IrRh2 (space group C2/m) | ML-r2SCAN meta-GGA | R(550 nm): 79.3 %
Ba2Pt4SiV3 (space group Pmm2) | ML-r2SCAN meta-GGA | R(550 nm): 48.5 %
Ta6Nb2CoPt8C3 (space group Cm, No. 8) | ML-r2SCAN meta-GGA | R(550 nm): 52.7 %
Sr2YIn8Ga7Pt4 (space group P3m1) | ML-r2SCAN meta-GGA | R(550 nm): 61.3 %
Ca4Mo3H2N9 (space group Cmcm, No. 63) | ML-r2SCAN meta-GGA | R(550 nm): 26.6 %
SrPdPtNa5 (space group Imm2) | ML-r2SCAN meta-GGA | R(550 nm): 56.4 %
SrSc2Ag2Al7 (space group R-3m, No. 166) | ML-r2SCAN meta-GGA | R(550 nm): 58.3 %
KTiW6Si14N28 (space group P-6, No. 174) | ML-r2SCAN+rVV10 | R(550 nm): 19.7 %
Cu3HfIr4 (space group P4/mmm, No. 123) | ML-r2SCAN meta-GGA | R(550 nm): 54.8 %
CuAgO3 (space group Pnma) | ML-r2SCAN meta-GGA | R(550 nm): 49.3 %
BePdIn (space group P-62m, No. 189) | ML-r2SCAN meta-GGA | R(550 nm): 60.6 %
Mg2Sr2Pb3 (space group C2/m, No. 12) | ML-r2SCAN meta-GGA | R(550 nm): 53.4 %
LaPd4CuSn2 (space group R-3m, No. 166) | ML-r2SCAN meta-GGA | R(550 nm): 50.6 %
Fe3Cr3Ga2 (space group Pmmm) | ML-r2SCAN meta-GGA | R(550 nm): 54.9 %
Ca3ScZn2P4Pd7 (space group C2/c, No. 15) | ML-r2SCAN meta-GGA | R(550 nm): 45.7 %
ScHfAl6 (space group P4/mmm, No. 123) | ML-r2SCAN meta-GGA | R(550 nm): 53.8 %
RuAg (space group P6/mmm, No. 191) | ML-r2SCAN meta-GGA | R(550 nm): 66.9 %
Sc4GaSb2 (space group R-3m) | ML-r2SCAN meta-GGA | R(550 nm): 42.4 %
Ba2Pd4PtSb3 (space group P-4m2, No. 115) | ML-r2SCAN meta-GGA | R(550 nm): 47.0 %
RhIr2Zn8 (space group Immm, No. 71) | ML-r2SCAN meta-GGA | R(550 nm): 54.0 %
Ba2Pt4AgIn3 (space group P-4m2, No. 115) | ML-r2SCAN meta-GGA | R(550 nm): 52.1 %
Mg5Au3 (space group Cmmm, No. 65) | ML-r2SCAN meta-GGA | R(550 nm): 84.2 %
ordered TiNiRhGa0.5Al0.5 (space group P-4m2, No. 115) | ML-r2SCAN meta-GGA | R(550 nm): 50.8 %
Fe2NiRh5 (space group I4/mmm, No. 139) | ML-r2SCAN meta-GGA | R(550 nm): 71.9 %
Ta4W5Mo4 (space group C2/m, No. 12) | ML-r2SCAN meta-GGA | R(550 nm): 56.3 %
LaPt2Pd2AgIn3 (space group Amm2, No. 38) | ML-r2SCAN meta-GGA | R(550 nm): 53.2 %
La2Rh3PdAu4 (space group P-3m1) | ML-r2SCAN meta-GGA | R(550 nm): 54.3 %
Y2FePtN (space group P4/mmm, No. 123) | ML-r2SCAN meta-GGA | R(550 nm): 44.5 %
Ba3Pd2Mo7 (space group R-3m) | ML-r2SCAN meta-GGA | R(550 nm): 56.8 %
Mg2Au5Ga (space group Pbam, No. 55) | ML-r2SCAN meta-GGA | R(550 nm): 77.9 %
Y5Pt3 (space group I4/mcm) | ML-r2SCAN meta-GGA | R(550 nm): 55.2 %
SnMgRh2Si2 (space group P4/mmm) | ML-r2SCAN meta-GGA | R(550 nm): 51.4 %